Task: estimate the ML-r²SCAN with HSE06 band edges result for a chlorine-on-oxygen antisite defect in BCl2KO3Zn2 [R32] (in the growth that favours it most) (remark: further charges may be stable).
Answer: defect formation enthalpy with the Fermi energy at midgap 1.68 eV

Task: estimate the ML-r²SCAN with HSE06's shift result for amorphous Ge0.42Hf0.39Ti0.11Bi0.08O1.96 (remark: a learned potential made the glass; this method failed a lab check).
Answer: predicted Tauc optical gap 4.44 eV

Task: estimate the ML-HSE06 result for AuInO3SeZn [P1].
Answer: optical dielectric constant 5.23

Q: What does ML-r²SCAN give for Fe0.52B0.26Hf0.22 glass (remark: a learned potential made the glass; the modulus is about 15% above a fully relaxed glass's)?
A: The Young's modulus is 161 GPa.

Task: estimate the ML-r²SCAN result for Na4ZnAgSn6 [R-3c].
Answer: ΔE_f -0.15 eV per atom

Task: estimate the ML-r²SCAN+rVV10 result for AsBaK [Pnma].
Answer: hole effective mass m_p* 1.43 m0

Q: What does ML-r²SCAN0 give for BiOF [I41md]?
A: The static ε_r is 22.7.

Task: estimate the ML-r²SCAN result for the (0 1 1) surface plane of Gd2LiO6Ru [P2_1/c] (from the bulk band edges).
Answer: ionization energy 4.51 eV

Task: estimate the ML-r²SCAN result for the Mn3Co/a-HfO2 interface (remark: a learned potential made the glass; this method failed a lab check).
Answer: effective work function 4.12 eV

Q: What does ML-r²SCAN+rVV10 give for W(110)/B-terminated VB2(0001) (remark: this method failed a lab check)?
A: The work of interfacial separation per unit area is 5.74 J/m^2.

Task: estimate the ML-r²SCAN+rVV10 result for the ZrSe3 monolayer/Ag(111) interface.
Answer: unrelaxed work of adhesion 1.15 J/m^2

Q: What does ML-r²SCAN give for Na2TiN2 [Ibam]?
A: The static ε_r is 13.2.

Q: What does ML-r²SCAN give for a neutral sulfur vacancy defect in Al4S4Sn [P4_2/nmc] (S-rich)?
A: The formation energy is 3.66 eV.

Task: estimate the ML model of a learned potential result for amorphous Se0.5Ge0.2Te0.14Si0.12Ga0.04.
Answer: ρ 4.13 g/cc

Q: What does ML-r²SCAN+rVV10 give for LiS4ScZn2 [R-3m]?
A: The hole effective mass m_p* is 0.86 m0.

Q: What does ML-r²SCAN+rVV10 give for Rb2NaSnBr5 [Cmc21]?
A: The hole effective mass m_p* is 1.42 m0.